Surrogate-model predictions

Task: estimate the ML-predicted r2SCAN+rVV10 result for a P3̄m1 Ti₂O(0001)/Cmcm TiSi₂(021) junction.
Answer: work of separation W_sep 4.1 J/m²